# Machine-learning estimates for possibly hypothetical materials (not calculations)

When Ir₂WO₆ in P4₂/mnm, tetragonal is calculated with ML-HSE06, on the structure from r2SCAN+U+rVV10, the high-frequency dielectric constant is 9.
We ran ML-r2SCAN on Y₃Al₅O₁₂ in Ia-3d, cubic and found that its high-frequency dielectric constant is 3.4.
We ran ML-HSE06 on Ag₃CrO₄F in P-43m, cubic and found that its high-frequency dielectric constant is 4.4.
We ran ML-r2SCAN on LaYV₂O₈ in I4₁/a, tetragonal and found that its high-frequency dielectric constant is 4.4.